Formula & Theory & Shortest distance across [Å] \\
\hline
RuS$_{2}$(100) [Pa$\bar{3}$] grown on B$_{6}$As(10$\bar{1}$1) [R$\bar{3}$m] & ML-r²SCAN+rVV10 & 1.94 \\
P63mc BeO(10-10) on Fd-3m Ge(100) & ML-r²SCAN+rVV10 & 2.18 \\
ZnTe(110) [F$\bar{4}$3m] grown on LaSeF(10$\bar{1}$0) [P6$_{3}$/mmc], fit 2 & ML-r²SCAN+rVV10 & 2.04 \\
Fm-3m LaSe(100) on Im-3m Mo(110) & ML-r²SCAN+rVV10 & 2.69 \\
Mg$_{3}$NF$_{3}$(100) [Pm$\bar{3}$m] grown on Ta$_{3}$N$_{5}$(023) [Cmcm] & ML-r²SCAN+rVV10 & 2.00 \\
NiAl(110) [Pm$\bar{3}$m] grown on RbO(011) [Immm] & ML-r²SCAN+rVV10 & 3.45 \\
SrZn$_{2}$As$_{2}$(10$\bar{1}$1) [P$\bar{3}$m1] grown on Cu$_{2}$ZnSnS$_{4}$(001) [I$\bar{4}$] & ML-r²SCAN+rVV10 & 2.35 \\
Fd-3m C(111) on Cmcm YGe3(010) & ML-r²SCAN+rVV10 & 2.14 \\
TaB$_{2}$(10$\bar{1}$1) [P6/mmm] grown on CrN(100) [Fm$\bar{3}$m] & ML-r²SCAN+rVV10 & 1.89 \\
TiRe(100) [Pm$\bar{3}$m] grown on LaCuOSe(102) [P4/nmm] & ML-r²SCAN+rVV10 & 2.00 \\
NbN(10$\bar{1}$0) [P$\bar{6}$m2] grown on Ca$_{3}$WO$_{6}$(001) [P2$_{1}$/c], fit 3 & ML-r²SCAN+rVV10 & 1.88 \\
Cmce Bi2TeO6(110) on P-4m2 InGaP2(100) [zincblende (110)] & ML-r²SCAN+rVV10 & 1.77 \\
TiTe$_{2}$(0001) [P$\bar{3}$m1] grown on CdCN$_{2}$(11$\bar{2}$0) [R$\bar{3}$m] & ML-r²SCAN+rVV10 & 3.09 \\
SiO$_{2}$(10$\bar{1}$0) [P3$_{2}$21] grown on BiPO$_{4}$(0001) [P3$_{1}$21] & ML-r²SCAN+rVV10 & 1.64 \\
Pnma TiSi(001) on R-3c Ba3W2O9(01-12) & ML-r²SCAN+rVV10 & 1.88 \\
CdSiAs$_{2}$(101) [I$\bar{4}$2d] grown on WS$_{2}$(0001) [P6$_{3}$/mmc] & ML-r²SCAN+rVV10 & 2.95 \\
F-43m NbFeSb(110) on Pm-3m SrTiO3(110) & ML-r²SCAN+rVV10 & 1.90 \\
TiSi$_{2}$(111) [Fddd] grown on KZnF$_{3}$(110) [Pm$\bar{3}$m] & ML-r²SCAN+rVV10 & 1.73 \\
P-6m2 WN(0001) on Fd-3m Si(110) & ML-r²SCAN+rVV10 & 2.39 \\
NaMgF$_{3}$(010) [Pnma] grown on MgAl$_{2}$O$_{4}$(110) [Fd$\bar{3}$m], fit 2 & ML-r²SCAN+rVV10 & 1.85 \\
SrF$_{2}$(110) [Fm$\bar{3}$m] grown on SiS$_{2}$(010) [Ibam] & ML-r²SCAN+rVV10 & 3.13 \\
Mg$_{2}$SiO$_{4}$(100) [Pnma] grown on SrIn$_{2}$O$_{4}$(001) [Pnma] & ML-r²SCAN+rVV10 & 1.93 \\
YScO$_{3}$(001) [Pnma] grown on Sb(0001) [R$\bar{3}$m] & ML-r²SCAN+rVV10 & 2.64 \\
BaTiO$_{3}$(100) [Amm2] grown on CuInSe$_{2}$(110) [I$\bar{4}$2d] & ML-r²SCAN+rVV10 & 2.10 \\